Pd (space group Fm-3m), dilute Sc solute; ML-r2SCAN meta-GGA; heat of solution ΔH_sol from the pure element: -3.69 eV
Sc2Cd12P6I15 (space group I41/a); ML-r²SCAN+rVV10; formation energy per atom: -0.67 eV/atom